ML estimates for known or invented materials

ML-r2SCAN+rVV10 run on Pnma NiSi(001) on I-4 InPS4(100) (remark: this method failed a lab check) finished: ideal work of separation (W_sep) = 1.10 J/m2